Machine-learning estimates, not calculations

{"formula": "monoclinic HfO2", "sg": "P21/c", "case": "I on O's site next to Ta on Hf's site", "xc": "ML-estimated DFT-HSE06", "binding energy (positive if they attract) (Fermi level at mid-gap) [eV]": -0.03}